# Properties predicted by machine learning

Formula, Symmetry, Theory, Largest intraband plasma frequency [eV]
IrFe2B2, "P4/mbm, No. 127", ML-r2SCAN, 4.56
La3Sb2N, Immm, ML-r2SCAN+rVV10, 0.71
Ga4IrPt3La2, "P-4m2, No. 115", ML-r2SCAN, 4.51
Rh6Ru2Cu16Y3Ca9, "C2/m, No. 12", ML-r2SCAN, 3.08
PtY6Te2, "P-62m, No. 189", ML-r2SCAN+rVV10, 3.27
Ga2Zn8Sn, "Pnnm, No. 58", ML-r2SCAN, 7.41
Ag3Ni3FeIn2Ca8, "Pm, No. 6", ML-r2SCAN, 3.02
Cu4AlLa4, "P3, No. 143", ML-r2SCAN, 2.42
Ta4Pd2Mg3, "C2/m, No. 12", ML-r2SCAN, 4.57
Al8Pd2Ce, "C2/m, No. 12", ML-r2SCAN, 3.74
Zn3Sr4Si3Ge2, "Pnma, No. 62", ML-r2SCAN, 2.74
Sn8MnLa4, "Pmm2, No. 25", ML-r2SCAN, 3.46
Ba2Rh3In5, Ibam, ML-r2SCAN, 2.93
Zr3Mn, "P-6m2, No. 187", ML-r2SCAN, 3.50
SnGaCo4Mg3Ge3, "P4/nmm, No. 129", ML-r2SCAN, 4.08
W5SrSi3, "I4/mmm, No. 139", ML-r2SCAN, 3.78